Surrogate-model predictions

With ML-estimated HSE06, we obtain for the Sc(In)-Be(Ga) associate in InGaZnO4 (P2/m) (modeled as an ordered alloy) a complex binding energy (energy cost of separating the pair) for neutral pair from neutral constituents of 0.02 eV. Calculations on the H(i)-Sb(Ga) associate in GaAs with surrogate HSE06 yield a complex binding energy (energy cost of separating the pair) for (Sb(Ga)–H(i))^{3+} from Sb(Ga)^{2+} + H(i)^{+} of -0.64 eV. With surrogate HSE06, we obtain for the Li(i)-Hf(Ga) associate in beta-Ga2O3 (C2/m) a complex binding energy (energy cost of separating the pair) for Fermi level at the host's own trapped hole's level of -0.39 eV. With surrogate HSE06, we obtain for B on Ge's site next to P on Si's site in zinc-blende SiGe (F-43m) (an ordered alloy) a complex binding energy (energy cost of separating the pair) for (B(Ge)–P(Si))^{0} from B(Ge)^{-} + P(Si)^{+} of 0.23 eV. With surrogate HSE06, we obtain for the P(Ga)-Mg(Ga) associate in GaN a complex binding energy (energy cost of separating the pair) for (Mg(Ga)–P(Ga))^{+} from Mg(Ga)^{-} + P(Ga)^{2+} of 1.06 eV. With ML-estimated HSE06, we obtain for interstitial Li next to interstitial N in monoclinic HfO2 (P21/c) a complex binding energy (energy cost of separating the pair) for (Li(i)–N(i))^{2-} from Li(i)^{+} + N(i)^{3-} of 1.29 eV. With estimated HSE06, we obtain for the Lu(La)-Ca(La) associate in hexagonal La2O3 (P-3m1) a complex binding energy (energy cost of separating the pair) for (Ca(La)–Lu(La))^{-} from Ca(La)^{-} + Lu(La)^{0} of 0.09 eV. With surrogate HSE06, we obtain for the Cd(In)-Al(In) associate in c-In2O3 a complex binding energy (energy cost of separating the pair) for (Al(In)–Cd(In))^{0} from Al(In)^{0} + Cd(In)^{0} of 0.32 eV.